| Formula | Symmetry | Method | Polaron binding energy E_pol (electron) [meV] |
|---|---|---|---|
| TiOSe | No. 14 | ML-r²SCAN+rVV10 and r²SCAN | 55 |
| Ra₃GeO | No. 62 | ML-r²SCAN+rVV10 and r²SCAN | 13 |
| Ag₃NbO₄ | No. 137 | ML-DFT-r2SCAN | 67 |
| LiDyS₂ | No. 156 | ML-r²SCAN+rVV10 and r²SCAN | 78 |
| barium gallate | No. 36 | ML-DFT-r2SCAN | 108 |
| Ba₂OSe | No. 148 | ML-r²SCAN+rVV10 and r²SCAN | 85 |
| strontium tetraborate | No. 31 | ML-DFT-r2SCAN | 313 |
| Zr₂TiPt₄Sb₄ | No. 121 | ML-DFT-r2SCAN | 3 |
| Fe₂W₂MoO₁₂ | No. 14 | ML-DFT-r2SCAN | 299 |
| SrZn(CO3)2 | R-3 | ML-DFT-r2SCAN | 221 |
| Ba₃(BO₃)As | No. 44 | ML-DFT-r2SCAN | 85 |
| ordered LaAgTe₀.₈₇₅Se₀.₁₂₅S₄ | No. 74 | ML-DFT-r2SCAN | 37 |
| MgAgTeF | No. 129 | ML-DFT-r2SCAN | 34 |
| Ba₂Nb₂O₇ | No. 12 | ML-DFT-r2SCAN | 161 |
| Zn₂BiInS₅ | No. 36 | ML-r²SCAN+rVV10 and r²SCAN | 41 |
| Zn₃TeSe₂ | No. 9 | ML-r²SCAN+rVV10 and r²SCAN | 9 |
| ordered Ba₀.₂₅Ca₀.₇₅F₂ | No. 221 | ML-DFT-r2SCAN | 227 |
| Ca₂SiTe₂S₂ | No. 11 | ML-r²SCAN+rVV10 and r²SCAN | 38 |
| Sm₂O₂Te | No. 139 | ML-DFT-r2SCAN | 146 |
| Cu₃Ge₅P₆ | No. 217 | ML-r²SCAN+rVV10 and r²SCAN | 1 |
| NaInSeS | No. 9 | ML-r²SCAN+rVV10 and r²SCAN | 29 |
| SrZn₅P₄ | No. 164 | ML-r²SCAN+rVV10 and r²SCAN | 21 |
| Al(ClO3)3 | P63 | ML-DFT-r2SCAN | 233 |
| Ba₂LaIn₅Se₁₁ | No. 2 | ML-r²SCAN+rVV10 and r²SCAN | 24 |
| Li₅AsCl₂ | No. 71 | ML-DFT-r2SCAN | 80 |
| caesium chlorate | No. 160 | ML-DFT-r2SCAN | 167 |
| Rb₆HgSe₄ | No. 186 | ML-r²SCAN+rVV10 and r²SCAN | 31 |
| BaCdN2O7 | P-1 | ML-DFT-r2SCAN | 243 |
| calcium silicon nitride | No. 64 | ML-DFT-r2SCAN | 179 |
| RbPrTe₄ | No. 125 | ML-r²SCAN+rVV10 and r²SCAN | 12 |
| Al2TiO5 | P3m1 | ML-DFT-r2SCAN | 396 |
| NiZnSnF6 | P312 | ML-DFT-r2SCAN | 245 |